Predictions of a model fitted to DFT for known or invented materials (not simulated directly):

P213 RhSi(100) on R-3c InF3(0001) / ML-r²SCAN+rVV10 / dipole potential step across the interface: -1.2 eV
(102)-oriented RaCu2S2 surface in Pnma / ML-r2SCAN meta-GGA / estimated energy gap at the surface: 1.1 eV
RaCd2Sb2 in P-3m1 / ML-r²SCAN+rVV10 shifted to the HSE06 gap / η_max of an ideal 0.5 μm thick solar cell (direct transitions only): 11 %
calcium iodide (CaI2) in P4_2/mnm / ML-r²SCAN+rVV10 / m* of holes parallel to the (001) plane: 1.7 m₀
CoOs3Se8 in R-3 / ML-r2SCAN meta-GGA / elastic modulus: 229 GPa
Ca6La2Mg8Al5Mo in P4/mmm / ML-r2SCAN meta-GGA / Debye temperature θD: 347 K
Cs6HgS4 in P63mc, (10-10) surface / ML-r²SCAN+rVV10 / offset of occupied surface levels above the VB edge: 0.21 eV
CuSCl in C2/m / ML-HSE06+D3 / magnetic polarization J: 0.01 T
Cs2FeP4Se12 in Pnna / ML-HSE06 hybrid DFT / highest magnetic moment on any atom: 3.7 μB
Hf8Zr8UN5 in P2_12_12_1 / ML-r2SCAN meta-GGA / solar absorptance of an opaque sample: 44 %
PbPtF6 in R-3 / ML-r²SCAN+rVV10 / phonon contribution to the Helmholtz free energy (T = 600 K): -117 meV/atom
AlZn3Fe8Ir6Au2 in P2/m / ML-r2SCAN meta-GGA / plasmonic figure of merit −ε′/ε″ at 633 nm: 0.1
ScNi2GeP in R3m / ML-r2SCAN meta-GGA / smallest eigenvalue of the unscreened plasma frequency tensor: 4.2 eV
NaLiTe in Pnma / ML-r²SCAN with spin–orbit coupling / CB spin splitting: 0 meV
Co3Nb in I4/mmm / ML-r2SCAN meta-GGA / degree of transport spin polarisation: -8 %
LaAgSn2 in Cmcm / ML-r2SCAN meta-GGA / bulk modulus −V(∂P/∂V): 66 GPa
MgCo in Cmcm / ML-r2SCAN meta-GGA / product of electrical resistivity ρ and carrier mean free path λ: 19 ×10⁻¹⁶ Ω m²
TmRh2Si2 in I4/mmm / ML-r2SCAN meta-GGA / maximum plasma frequency: 5.4 eV
ZnBa2CuSrO5 in I4mm / ML-HSE06 hybrid DFT / sub-bandgap reflectance: 0.11
FeRhO2(SeO4) in P2_1/c / ML-r²SCAN+U+rVV10 / estimated direct band gap: 1.3 eV
CaZnFeNiF8 in C2/m / ML-r2SCAN meta-GGA / r2SCAN Eg w/o SOC: 1.8 eV
Na2In2S3 in C2/m / ML-r²SCAN shifted to the HSE06 gap / birefringence value (Δn) at λ = 589 nm: 0.16
Ga4Ti3Ge in Pmmm / ML-r2SCAN meta-GGA / interband part of Im ε(ω) at a photon energy of 0.5 eV: 52
Y4Bi2CuAs in P-3m1 / ML-r2SCAN meta-GGA / lowest plasmon energy ħω_pl: 14 eV
LiGa2Se3F in Cm / ML-r²SCAN with spin–orbit coupling / conduction-band spin-splitting constant α: 0.158 eV Å
(101)-oriented GdRu2Bi2 surface in I4/mmm / ML-r2SCAN meta-GGA / isotropic surface stress f (tensile positive): 1.0 N/m
Y10Ge3Sb3 in P-62m / ML-r2SCAN meta-GGA / elastic modulus: 118 GPa
(110)-oriented RaCa7W8O32 surface in P-4 / ML-r2SCAN meta-GGA / estimated energy gap at the surface: 4.0 eV
Si6As4Se12S3 in P21/c / ML-r²SCAN+rVV10 and r²SCAN / binding energy of the hole polaron: 29 meV
yttrium(III) oxide (Y2O3) in Pnma, oxygen-site nitrogen (N_O) / ML-r²SCAN with HSE06 band edges (remark: further charges may be stable) / charge-state transition level (0/−) under the CBM: 2.1 eV
Sr4S3O10 in Pbca / ML-r2SCAN meta-GGA / universal elastic anisotropy (AU): 0.24
La2Nb4Pd3Rh6N9 in Pmm2 / ML-r2SCAN meta-GGA / plasmonic figure of merit −ε′/ε″ at 633 nm: 0.0